formula; method; remark; unrelaxed W_sep [J/m2]
crystalline W3TaN4 on amorphous HfO2; ML-DFT (r2SCAN); a learned potential made the glass; 1.4
a-ZrO₂ with a PtRe metal gate; ML-DFT (r2SCAN); a learned potential made the glass; 2.0
crystalline Ta3MoN4 on amorphous ZrO2; ML-DFT (r2SCAN); a learned potential made the glass; 1.4
a-HfO₂ with a crystalline Cr₃Al metal gate, with 4.5 O/nm² at the interface; ML-DFT (r2SCAN); a learned potential made the glass; 2.7
a-ZrO₂ with a NbSr metal gate; ML-DFT (r2SCAN); a learned potential made the glass; 2.9
a-HfSiO₄ with a crystalline ZrSbC₂ metal gate; ML-DFT (r2SCAN); a learned potential made the glass; 0.8
a-HfO₂ with a Ba₃Ta metal gate; ML-DFT (r2SCAN); a learned potential made the glass; 2.5
a-ZrO₂ with a SrTi metal gate, with 2 O/nm² at the interface; ML-DFT (r2SCAN); a learned potential made the glass; 3.7
crystalline Ti3TaN4 on amorphous SiO2; ML-DFT (r2SCAN); a learned potential made the glass; 0.8
Mo3Sn on amorphous Al2O3; ML-DFT (r2SCAN); a learned potential made the glass; 0.7
a-ZrO₂ with a CrIr metal gate, with 4.5 O/nm² at the interface; ML-DFT (r2SCAN); a learned potential made the glass; 3.0
a-Al₂O₃ with a crystalline Hf₃V metal gate; ML-DFT (r2SCAN); a learned potential made the glass; 4.2
a-HfSiO₄ with a Ni₃Cr metal gate; ML-DFT (r2SCAN); a learned potential made the glass; 1.1
a-SiO₂ with a W₃Au metal gate; ML-DFT (r2SCAN); a learned potential made the glass; 0.7
LaZn on amorphous Al2O3 with 4.5 O/nm² between them; ML-DFT (r2SCAN); a learned potential made the glass; 2.9
a-ZrO₂ with a crystalline Mo₃Ni metal gate, with 7 O/nm² at the interface; ML-DFT (r2SCAN); a learned potential made the glass; 2.5
a-HfO₂ with a TaZr metal gate, with 4.5 O/nm² at the interface; ML-DFT (r2SCAN); a learned potential made the glass; 3.4
NbSc on amorphous ZrO2; ML-DFT (r2SCAN); a learned potential made the glass; 4.6
a-HfO₂ with a crystalline Ta₃NbN₄ metal gate; ML-DFT (r2SCAN); a learned potential made the glass; 1.4
a-Al₂O₃ with a crystalline NbTaC₂ metal gate; ML-DFT (r2SCAN); a learned potential made the glass; 1.3
a-HfSiO₄ with a W₃Bi metal gate; ML-DFT (r2SCAN); a learned potential made the glass; 0.2
BiMo on amorphous HfO2; ML-DFT (r2SCAN); a learned potential made the glass; 0.2
Ti3Ag on amorphous Al2O3; ML-DFT (r2SCAN); a learned potential made the glass; 2.4
crystalline Ti on amorphous SiO2; ML-DFT (r2SCAN); a learned potential made the glass; 3.6
a-ZrO₂ with a crystalline Cu metal gate; ML-DFT (r2SCAN); a learned potential made the glass; 0.8
a-ZrO₂ with an Au₃Fe metal gate; ML-DFT (r2SCAN); a learned potential made the glass; 0.8
a-HfSiO₄ with a MoGa metal gate; ML-DFT (r2SCAN); a learned potential made the glass; 0.4
a-HfO₂ with a La₃Be metal gate, with 4.5 O/nm² at the interface; ML-DFT (r2SCAN); a learned potential made the glass; 3.5
crystalline PdRu on amorphous Al2O3; ML-DFT (r2SCAN); a learned potential made the glass; 1.2
a-ZrO₂ with a crystalline MoAlC₂ metal gate, with 7 O/nm² at the interface; ML-DFT (r2SCAN); a learned potential made the glass; 3.3
MgHf on amorphous ZrO2 with 4.5 O/nm² between them; ML-DFT (r2SCAN); a learned potential made the glass; 3.7
a-ZrO₂ with a Ti₃Ba metal gate; ML-DFT (r2SCAN); a learned potential made the glass; 2.9